Surrogate-model predictions.

Sc4Ni3B3 (P63mc, no. 186) was studied in ML-DFT (r2SCAN), where its cohesive energy equals 5.41 eV/atom.
Re3Os13 (P212121, no. 19) was studied in ML-DFT (r2SCAN), where its rms Fermi velocity equals 5.21 ×10⁵ m/s.
Ca2Ti4RhN3 (Imm2, no. 44) was studied in ML-DFT (r2SCAN), where its volume equals 15.0 Å³ per atom.
La6Al12V14Sb2Pd9 (P-4m2) was studied in ML-DFT (r2SCAN), where its interband ε2 (1.5 eV) equals 27.2.
Within ML-r²SCAN with spin–orbit coupling, KLiF2 (P3m1) is found to have a r2SCAN gap with the coupling of 7.44 eV.
Within ML-DFT (r2SCAN), Ba2Sr3Mg3 (P-62m, no. 189) is found to have a mean interband ε2 from 800 to 2500 nm of 29.6.
Zr2GeSi (Amm2, no. 38) was studied in ML-DFT (r2SCAN), where its daylight through a 10 nm film equals 26.4 %.
Zr3CdO (Cmcm, no. 63) was studied in ML-DFT (r2SCAN), where its Young's modulus equals 174 GPa.
Within ML-r²SCAN+rVV10 with HSE06 band edges, Fe on Zn's site in Zn5Te4S (Imm2) (remark: further charges may be stable) is found to have a transition level below conduction band (+1/0) of 1.97 eV.
Hf3Zr7Al3Sb3 (P-62m, no. 189) was studied in ML-DFT (r2SCAN), where its rms Fermi velocity equals 3.01 ×10⁵ m/s.
Within ML-DFT (r2SCAN), Nb3Bi4 (Pc, no. 7) is found to have a Debye temperature of 201 K.
Within ML-DFT (r2SCAN), CaMg2OsH8 (P42/mmc, no. 131) is found to have a gap slope with pressure of 19 meV/GPa.
Within ML-r²SCAN+rVV10, Hf8Pt3Au (P3m1, no. 156) is found to have a least unscreened plasma energy over polarisations of 1.75 eV.
Sr9Ta2Sb3Pd3O28 (Pmm2, no. 25) was studied in ML-DFT (r2SCAN), where its states at Fermi level with spin-orbit coupling equals 0.131 per eV per atom.
Within ML-DFT (r2SCAN), Ba2Ag5As (I4mm, no. 107) is found to have a bulk over shear modulus of 2.66.
Within ML-r²SCAN with spin–orbit coupling, C10Na13N3O7 (P21, no. 4) is found to have a valence spin splitting of 0.01 meV.
Within ML-DFT (r2SCAN), LaIrPtGaSn (R-3m) is found to have a resistivity times mean free path along worst axis of 29.2 ×10⁻¹⁶ Ω m².
Within ML-r²SCAN+rVV10, Cu(111) on B-ended TiB2(0001) (aluminium diboride structure) is found to have a spacing of 1.84 Å.
Within ML-r²SCAN+rVV10, SrHg(100) on a SiS2(100) substrate, coincidence cell 4 is found to have an interface dipole of -0.81 eV.
Within ML-DFT (r2SCAN), Sc4Si12Ir4Ru9Au (P-3m1, no. 164) is found to have a Young's modulus of 262 GPa.
A neutral vacant Ni site (VNi) in TaSi8Ni21Ge (C2, no. 5) (Ni-rich limit) was studied in ML-DFT (r2SCAN), where its unrelaxed formation energy equals 0.99 eV.
CaYP7O20 (C2/c, no. 15) was studied in ML-DFT (r2SCAN), where its gap slope with pressure equals 60 meV/GPa.
Within ML-hybrid DFT (HSE06), Ba6SbAs3 (P21/m, no. 11) is found to have a predicted least direct gap with spin-orbit coupling of 1.06 eV.
PbCaF4 (Cmc21) was studied in ML-DFT (r2SCAN), where its highest longitudinal phonon frequency at gamma equals 470 cm-1.
Within ML-DFT (r2SCAN), EuPd2Al3 (P6/mmm, no. 191) (remark: probably metallic, and in good metals electrons carry most of the heat) is found to have a minimum lattice thermal conductivity of 0.87 W/(m K).
Zr2RhIn (P4/mmm, no. 123) was studied in ML-DFT (r2SCAN), where its absorption of a small sphere in water (700 to 1350 nm) equals 5.03 μm²/μm³.
The (001) face of Nb4PtSi (P4/mcc, no. 124) was studied in ML-DFT (r2SCAN), where its tensile surface stress averaged over directions equals 2.63 N/m.
Within ML-DFT (r2SCAN), CdGe4 (P21/c, no. 14) is found to have a lowest plasma frequency of 1.03 eV.
Within ML-hybrid DFT (HSE06), CuCoIO6 (C2, no. 5) is found to have a predicted band gap with spin-orbit coupling of 2.52 eV.
Within ML-r²SCAN+rVV10 with HSE06 band edges, hexagonal C(0001) on top of Cu2CdSiSe4(010) (remark: this method failed a lab check) is found to have a hole barrier of 1.17 eV.
BaCaHgTe3 (Cmcm) was studied in ML-r²SCAN+rVV10 shifted to the HSE06 gap, where its refractive index at long wavelengths equals 2.77.
Within ML-DFT (r2SCAN), (H3)(AsF6) (P-1, no. 2) is found to have a r2SCAN gap without the coupling of 6.84 eV.